Estimated by a model fitted to DFT

ML-HSE06 predicts that In substituting for Zr adjacent to Cl substituting for O in monoclinic zirconium oxide (P2$_{1}$/c) has an association energy (energy released on pairing) for ($\mathrm{Cl_{O}}$–$\mathrm{In_{Zr}}$)$^{••}$ formed from $\mathrm{Cl_{O}}^{•••}$ + $\mathrm{In_{Zr}}$′ of 1.27 eV.

estimated HSE06 gives interstitial Na adjacent to an O vacancy in HZO (Pc) (chemically ordered alloy) an association energy (energy released on pairing) for ($\mathrm{V_{O}}$–$\mathrm{Na_{i}}$)′ formed from $\mathrm{V_{O}}$′′ + $\mathrm{Na_{i}}^{•}$ of 1.37 eV.

ML-predicted HSE06 predicts that As on F's site next to Mn on Ca's site in CaF2 (Fm-3m) has an association energy (energy released on pairing) for ($\mathrm{As_{F}}$–$\mathrm{Mn_{Ca}}$)′ formed from $\mathrm{As_{F}}$′ + $\mathrm{Mn_{Ca}}^{×}$ of 1.79 eV.

surrogate HSE06 predicts that Sr substituting for Si adjacent to Ge substituting for Si in β-silicon nitride has an association energy (energy released on pairing) for ($\mathrm{Ge_{Si}}$–$\mathrm{Sr_{Si}}$)$^{×}$ formed from $\mathrm{Ge_{Si}}^{×}$ + $\mathrm{Sr_{Si}}^{×}$ of 0.26 eV.

ML-predicted HSE06 gives Ba substituting for Hf adjacent to B substituting for Hf in monoclinic hafnium dioxide an association energy (energy released on pairing) for ($\mathrm{B_{Hf}}$–$\mathrm{Ba_{Hf}}$)′′′ formed from $\mathrm{B_{Hf}}$′ + $\mathrm{Ba_{Hf}}$′′ of 0.98 eV.

ML-predicted HSE06 gives interstitial Ni adjacent to interstitial Cl in β-gallia (C2/m) an association energy (energy released on pairing) for ($\mathrm{Cl_{i}}$–$\mathrm{Ni_{i}}$)′ formed from $\mathrm{Cl_{i}}$′ + $\mathrm{Ni_{i}}^{×}$ of 0.52 eV.

ML-HSE06 predicts that S substituting for O adjacent to Re substituting for Si in alpha-quartz silicon dioxide (P3$_{2}$21) has an association energy (energy released on pairing) for ($\mathrm{Re_{Si}}$–$\mathrm{S_{O}}$)′ formed from $\mathrm{Re_{Si}}$′ + $\mathrm{S_{O}}^{×}$ of 1.14 eV.

ML-HSE06 gives Ba substituting for Al adjacent to B substituting for Al in wurtzite aluminum nitride (P6$_{3}$mc) an association energy (energy released on pairing) for neutral pair from neutral constituents of 1.21 eV.

surrogate HSE06 predicts that Y substituting for Zn adjacent to La substituting for Zn in zincblende zinc(II) selenide (F-43m) has an association energy (energy released on pairing) for ($\mathrm{La_{Zn}}$–$\mathrm{Y_{Zn}}$)$^{•}$ formed from $\mathrm{La_{Zn}}^{•}$ + $\mathrm{Y_{Zn}}^{•}$ + e⁻ of -0.22 eV.

surrogate HSE06 gives Ga on the In site adjacent to Fe substituting for Ga in IGZO (P2/m) (chemically ordered alloy) an association energy (energy released on pairing) for n-type limit, E$_{F}$ = E$_{c}$ of 0.07 eV.

estimated HSE06 gives Sb substituting for C adjacent to N substituting for Si in 4H-silicon carbide an association energy (energy released on pairing) for E$_{F}$ = E$_{v}$ + E$_{g}$/2 of 1.17 eV.

ML-HSE06 gives the Zn self-interstitial adjacent to Be substituting for Zn in zincite (zinc(II) oxide) an association energy (energy released on pairing) for ($\mathrm{Be_{Zn}}$–$\mathrm{Zn_{i}}$)$^{••}$ formed from $\mathrm{Be_{Zn}}^{×}$ + $\mathrm{Zn_{i}}^{••}$ of 0.86 eV.

ML-estimated HSE06 gives Sn substituting for Cd adjacent to Fe substituting for Cd in zincblende cadmium telluride (F-43m) an association energy (energy released on pairing) for ($\mathrm{Fe_{Cd}}$–$\mathrm{Sn_{Cd}}$)$^{••}$ formed from $\mathrm{Fe_{Cd}}^{×}$ + $\mathrm{Sn_{Cd}}^{••}$ of 0.14 eV.

ML-HSE06 predicts that interstitial Li adjacent to interstitial F in cubic boron nitride has an association energy (energy released on pairing) for ($\mathrm{F_{i}}$–$\mathrm{Li_{i}}$)$^{•}$ formed from $\mathrm{F_{i}}^{×}$ + $\mathrm{Li_{i}}^{•}$ of 0.92 eV.

surrogate HSE06 gives Ti substituting for Ga adjacent to As on the Ga site in cubic gallium(III) arsenide an association energy (energy released on pairing) for ($\mathrm{As_{Ga}}$–$\mathrm{Ti_{Ga}}$)$^{×}$ formed from $\mathrm{As_{Ga}}^{×}$ + $\mathrm{Ti_{Ga}}^{×}$ of 0.21 eV.

ML-estimated HSE06 predicts that Be on Zn's site next to a vacancy of Te in ZnTe (F-43m) has an association energy (energy released on pairing) for ($\mathrm{Be_{Zn}}$–$\mathrm{V_{Te}}$)$^{••}$ formed from $\mathrm{Be_{Zn}}^{×}$ + $\mathrm{V_{Te}}^{••}$ of 0.09 eV.